Within ML-HSE06, a H interstitial defect (Hᵢ) in CuHg₂InS₄ (copper mercury indium sulfide) (space group Pmn2₁) (remark: further charges may be stable) is found to have a (0/+1) charge transition level above the VBM of 0.72 eV.
A (0 1 0)-oriented surface of SrYAgTe₃ (strontium yttrium silver telluride) (space group P1̄) was studied in ML-r2SCAN+rVV10, where its valence band maximum below the vacuum level equals 3.75 eV.